According to ML-r2SCAN, Na2MoTe4O12 (C2/c) has a highest LO phonon frequency at Γ of 885 1/cm.
At the ML-r²SCAN+U level, Na2Rb3FeO4 (P1) shows a highest LO phonon frequency at Γ of 623 1/cm.
According to ML-r2SCAN, AlGeSbO₆ (P3̄1c, #163) has a highest LO phonon frequency at Γ of 811 1/cm.
According to ML-r2SCAN, RaCd₂Y₆O₁₂ (P6̄, #174) has a highest LO phonon frequency at Γ of 620 1/cm.
According to ML-r²SCAN+rVV10, CsW₂O₆F (C2, #5) has a highest LO phonon frequency at Γ of 1026 1/cm.
At the ML-r2SCAN level, Tl₃Hg₃Sb₂O₈ (P6₃, #173) shows a highest LO phonon frequency at Γ of 782 1/cm.
At the ML-r²SCAN+rVV10 level, Ba2Ge2S5 (Pnma) shows a highest LO phonon frequency at Γ of 411 1/cm.
According to ML-r²SCAN+rVV10, Cs₆Na₃GaSb₄ (P6₃/mmc, #194) has a highest LO phonon frequency at Γ of 218 1/cm.
At the ML-r²SCAN+U level, Li12Gd2PuMo6O21 (Fddd) shows a highest LO phonon frequency at Γ of 689 1/cm.
According to ML-r²SCAN+rVV10, YSbS₄ (P1̄, #2) has a highest LO phonon frequency at Γ of 388 1/cm.
At the ML-r2SCAN level, KLa₂VO₆ (R3m, #160) shows a highest LO phonon frequency at Γ of 889 1/cm.
According to ML-r²SCAN+rVV10, SbPO4 (Pnma) has a highest LO phonon frequency at Γ of 1213 1/cm.